Machine-learning estimates, not calculations

zinc-blende carborundum, Cl–B complex (Cl_C–B_Si)
functional: ML-estimated HSE06
remark: shallow levels aren't counted
(+/2+) double donor level above the valence band: 1.91 eV